Neither calculated nor measured, every value below is a machine-learned model's estimate of what the named method would find. Some random noise has been added.

For Nb occupying one Ge site adjacent to a single Li interstitial in germanium, the estimated HSE06 pair binding strength (energy by which the neutral pair lies below its separate neutral constituents) is 0.7 eV.
System: the defect in silicon made by adding an interstitial Ni atom to a dopant-vacancy complex of composition P3V; functional: estimated HSE06; trap binding energy (last interstitial only, all species neutral, positive if trapped): about 3.4 eV.
The estimated HSE06 prediction for the defect-defect binding energy of a single Be atom replacing Ge and the Cu interstitial side by side in SiGe, ordered as zinc blende (the real alloy is random) (remark: all defects neutral) is about 1.8 eV.
Estimated HSE06 neutral binding energy (referenced to the two isolated neutral defects, positive if pairing is favoured) for the C_Ge substitutional defect directly beside Mg on the Ge sublattice in Ge: 1.4 eV.
For silicon containing interstitial Ag attached to a dopant-vacancy complex of composition GeV, we find the estimated HSE06 incremental binding energy (separate cluster and interstitial minus the combined complex, all neutral) to be about 4.1 eV.
The value we adopt for the estimated HSE06 pair stabilization energy (energy saved by combining two neutral defects into a neutral complex) of the 1NN complex of substitutional C on the Ge site with a single P atom replacing Si in SiGe, ordered as zinc blende (the real alloy is random) is about 0.0 eV.
Method: estimated HSE06; property: pair binding strength (energy by which the neutral pair lies below its separate neutral constituents); structure: the nearest-neighbour configuration of an extra Pd atom between lattice sites and Cr occupying one Si site in SiGe; value: about 1.48 eV.
Estimated HSE06 | a vacancy decorated with two Ga and one In on adjacent substitutional sites in germanium | total complex binding energy (summed formation energies of the neutral constituents minus that of the neutral cluster) | 2.3 eV
What does estimated HSE06 give for the binding energy (drop in energy from two distant neutral defects to one neutral pair) of germanium with a single Ta interstitial sitting right next to interstitial S? 0.9 eV.
System: a complex of interstitial Pd and substitutional Sn on the Ge site at nearest-neighbour separation in germanium; functional: estimated HSE06; binding energy (energy released when two neutral defects form a neutral pair): 0.2 eV.
Turning to Y on the Ge sublattice with the Sb_Ge substitutional defect as its nearest neighbour in SiGe, ordered as zinc blende (the real alloy is random), the estimated HSE06 pair binding energy (energy of the isolated neutral defects minus that of the neutral pair) amounts to 1.5 eV.
Method: estimated HSE06; property: interstitial trapping energy; structure: germanium containing the S interstitial attached to a cluster of four Zn substituted next to a vacancy (remark: all defects neutral); value: 5.1 eV.
For the binding energy (separated minus paired, all defects neutral) for the nearest-neighbour pair of one Ni atom in place of a host Ge atom and the F interstitial in SiGe, ordered as zinc blende (the real alloy is random), the estimated HSE06 value is 0.8 eV.
If estimated HSE06 is used for SiGe, ordered as zinc blende (the real alloy is random) containing one Bi atom in place of a host Si atom and a single Zn atom replacing Si as nearest neighbours (remark: all defects neutral), the resulting pairwise binding energy is about 1.2 eV.
Going by estimated HSE06, the pairwise binding energy for a single Al atom replacing Ge and a single O interstitial in adjacent positions in the SiGe, ordered as zinc blende (the real alloy is random) lattice (remark: all defects neutral) should be 1.3 eV.
For the neutral-pair binding energy (positive when the pair is more stable than its separate neutral parts) of the Ca_Ge substitutional defect immediately neighbouring substitutional Pt on the Ge site in Ge (Fd-3m), estimated HSE06 yields 1.5 eV.
